crystal, symmetry, case, method, remark, result
CuGaS2 (copper gallium disulfide), "I-42d, no. 122", "(100) facet, from the bulk band edges", ML-DFT (r2SCAN), -, ionization potential (IP) 5.32 eV
amorphous Si0.9Al0.1O0.264N1.124, -, -, ML-r²SCAN+rVV10, a learned potential made the glass, Young's modulus 228 GPa
amorphous Si24C67N9 (density 2.439 g/cm³), -, -, ML-r²SCAN+rVV10, a learned potential made the glass, Young's modulus 215 GPa
P42/mnm CrO2(100) on Fm-3m NaBr(100), -, -, ML-r²SCAN+rVV10, this method failed a lab check, work per unit area to separate the interface into two free surfaces 0.39 J/m²
V3Cu3Ag2Pb2O10, "I-42d, no. 122", "Vac_O, at the allowed chemical potentials that minimize its formation energy", ML-r²SCAN with HSE06 band edges, further charges may be stable, formation energy with the Fermi level at midgap 2.27 eV
ZnO (zinc(II) oxide), "Fm-3m, no. 225", "Zn diffusion via vacancies, ion charge: 2, path: the easiest", ML-HSE06 on a learned potential's paths, -, barrier height for migration 0.83 eV
amorphous Ge93Ti7 oxide, -, -, ML-DFT (r2SCAN), a learned potential made the glass, total dielectric constant (electronic + ionic) 5.92
Sc4NiN2 (130), "Cmcm, no. 63", -, an ML model of the study of adsorption in HSE06 (starting from r²SCAN's structures), -, energy of sulfur adsorption with the Heyd–Scuseria–Ernzerhof (HSE06) functional -3.45 eV
4M-yttrium selenide fluoride, -, Zr_Y, ML-hybrid DFT (HSE06), further charges may be stable, (0/+) thermodynamic transition level above the valence band edge 2.16 eV
Ca3Ru2O9, "I-4m2, no. 119", -, ML-r²SCAN+U, -, estimated band gap 0.54 eV
SrCu2O3, Pmmn, "Sr and Cu on each other's sites, charge: 0", ML-DFT (r2SCAN), -, energy cost of swapping two nearby atoms 2.25 eV
Y2(ClO3)(OH)3, "P-62m, no. 189", -, ML-DFT (r2SCAN), -, hole effective mass m_p* 2.33 m₀
a-SiO2/a-HfO2 (oxide layer: 50% B + 50% Hg), -, -, ML-DFT (r2SCAN), a learned potential made the glass; this method failed a lab check; the HfO2 is largely crystalline, ΔV_T -0.678 V
amorphous 53.3Y2O3-37.1Al2O3-9.5SiO2 (mol%), -, -, ML-DFT (r2SCAN), a learned potential made the glass, per-atom formation energy -3.47 eV/atom
film of Ni3Si on ZnSe (001), -, -, ML-DFT (r2SCAN), -, γ_int 1.52 J/m²
CdZn11W12O48, C2, S on O's site, ML-r²SCAN with HSE06 band edges, further charges may be stable, (0/+) thermodynamic transition level above the valence band edge 1.59 eV
1L-WSSe (Se side down)/TiTe2 interface, -, -, ML-r²SCAN+rVV10 with HSE06 band edges, this method failed a lab check, Φ_Bn 1.63 eV
La2SnS (10-14), "R-3m, no. 166", -, ML-DFT (r2SCAN), -, surface energy per unit area 0.58 J/m²
CdZrO3 (cadmium zirconate), "Amm2, no. 38", "O diffusion via vacancies, ion charge: -2, path: the easiest", ML-r²SCAN on a learned potential's paths, -, barrier height for migration 0.64 eV
C14H18N6, "P-1, no. 2", V_C, ML-r²SCAN with HSE06 band edges, further charges may be stable, (0/+) thermodynamic transition level above the valence band edge 0.18 eV
amorphous As23Ge18Te45Se14, -, -, ML-r²SCAN+D3, a learned potential made the glass, per-atom formation energy 0.05 eV/atom
cubic SiGe (110) with a cubic HfW2 (110) overlayer, -, -, ML-r²SCAN+rVV10 with HSE06 band edges, this method failed a lab check, Φ_Bn 0.64 eV
V4Co2N, Fd-3m, "Co and V on each other's sites, charge: 0", ML-DFT (r2SCAN), -, energy cost of swapping two nearby atoms 1.15 eV
Co5Be3GeSi, "R3m, no. 160", -, ML-DFT-PBEsol, -, electron-phonon resistivity at 300 K 7.0 micro-ohm cm
BaRu2IrN, "Cmcm, no. 63", -, ML-DFT (r2SCAN), -, bulk modulus B_0 151 GPa
BiScTe3, "R3m, no. 160", "Sb_Te, at the allowed chemical potentials that minimize its formation energy", ML-r²SCAN+rVV10 with HSE06 band edges, further charges may be stable, formation energy with the Fermi level at midgap -0.04 eV
Cs3TlAs2, "Ibam, no. 72", "As_Tl, at the allowed chemical potentials that minimize its formation energy", ML-r²SCAN+rVV10 with HSE06 band edges, further charges may be stable, formation energy with the Fermi level at midgap 0.56 eV
Mg2Ag5In, "P4/mmm, no. 123", -, ML-r²SCAN+rVV10, -, elastic shear modulus 25.3 GPa
Pd7Sc2Nb12Mo8Se8S32 (11-20), "R3m, no. 160", -, ML-RPBE, -, DFT (RPBE) adsorption energy for S* -1.25 eV
LaPt2P2, "I4/mmm, no. 139", -, ML-DFT (r2SCAN), -, elastic shear modulus 52 GPa
amorphous Si0.88K0.12O0.91N0.607, -, -, ML-r²SCAN+rVV10, a learned potential made the glass, Young's modulus 107 GPa
Cr4Al8Si3 (-221), "P-1, no. 2", -, ML-DFT (r2SCAN), -, electron work function 4.30 eV